A fitted model's guesses for possibly hypothetical materials

With ML-HSE06 + SOC, we obtain for In0.6875Al0.3125As0.5625Sb0.4375/In0.25Al0.75As0.25Sb0.75 on GaSb(001) (remark: this method failed a lab check) a ΔE_v (first layer relative to the second layer) of 0.02 eV.
Calculations on AgBiIn2O6 (P2_1/c, no. 14) with ML-hybrid DFT (HSE06) yield an estimated band gap E_g of 1.06 eV.
With ML-DFT (r2SCAN), we obtain for GdY3Te4I4 (Cmm2) an estimated band gap E_g of 1.74 eV.
Calculations on Rb4(CN)Br3 (Aem2) with ML-DFT (r2SCAN) yield an estimated band gap E_g of 4.88 eV.
With ML-GW (G₀W₀@r2SCAN), we obtain for Ca6SiTe3S5 (P1) an estimated band gap E_g of 3.21 eV.
With ML-r2SCAN+rVV10, we obtain for ordered Rb0.5Na0.5TlI2 (P2/m, no. 10) a m_h* of 1.06 m_e.
Calculations on Ag3InAlAs3O12(130) surface (Cmmm, no. 65) (from the bulk band edges) with ML-hybrid DFT (HSE06) yield an E_vac − E_VBM of 6.86 eV.
Calculations on SiO2 covered by crystalline Ti3HfN4 with ML-DFT (r2SCAN) (remark: a learned potential made the glass; this method failed a lab check) yield a metal gate effective work function of 3.37 eV.
With ML-DFT (r2SCAN), we obtain for ordered Cs0.125K0.875 (Fm-3m, no. 225) a ħω_p of 3.34 eV.
Calculations on tetragonal Zr5Te4(110) on a tetragonal Cu2CdSiTe4(001) substrate with ML-r2SCAN+rVV10 with HSE06 band edges (remark: this method failed a lab check) yield a barrier height Φ_Bn of 0.46 eV.
Calculations on Fe3Zn13Al15Be3 (P2/m, no. 10) with ML-DFT (r2SCAN) yield a ħω_p of 3.28 eV.
With ML-DFT (r2SCAN), we obtain for GaP3N6 (P6/mmm) (remark: without LO-TO splitting) a top zone-centre optical mode of 1283 cm^-1.
With ML-DFT (r2SCAN), we obtain for AlBe2O2N(10-10) surface (P6_3mc, no. 186) an E_vac − E_VBM of 5.71 eV.
With ML-DFT (r2SCAN), we obtain for Ce2ThB6Ge3 (R-3m) a shear modulus G of 91 GPa.
With ML-DFT (r2SCAN), we obtain for HfPbS3(11-20) surface (R3c, no. 161) an E_vac − E_VBM of 6.03 eV.
Calculations on ZrO2 covered by Ta3Be, with 4.5 O/nm² at the interface with ML-DFT (r2SCAN) (remark: a learned potential made the glass) yield an unrelaxed W_sep of 3.48 J m-2.
With ML-DD-r2SCANH with spin-orbit coupling, we obtain for CrAu2O4 (I4_1/a, no. 88) an estimated band gap E_g of 1.40 eV.
With ML-hybrid DFT (HSE06), we obtain for the (114) surface of Sr2SiPd2S3 (I-4) (from the bulk band edges) an E_vac − E_VBM of 4.71 eV.
Calculations on Ti2ScN2 (Immm, no. 71) with ML-DFT (r2SCAN) yield a room-temperature resistivity of 25.4 uOhm cm.
Calculations on MgRuAl (P-62m) with ML-DFT (r2SCAN) yield an estimated band gap E_g of 0.00 eV.
Calculations on InAs0.4375P0.5625/InAs0.1875P0.8125 on In0.25Ga0.75As(001) with ML-HSE06 + SOC (remark: this method failed a lab check) yield a ΔE_c (second layer relative to the first layer) of 0.12 eV.
With ML-DFT (PBEsol), we obtain for Sn2NiTi8 (P4/mmm, no. 123) an estimated band gap E_g of 0.00 eV.
Calculations on ordered ZnSe0.25S0.75 (P2_1/m, no. 11) (evaluated at temperature T = 300 K) with ML-DFT (r2SCAN) yield a lattice thermal conductivity κ_pure of isotopically pure material of 14.3 W m⁻¹ K⁻¹.
With ML-DFT (r2SCAN), we obtain for YAs deposited on CdSe(0001) an interfacial energy γ of -0.64 J m-2.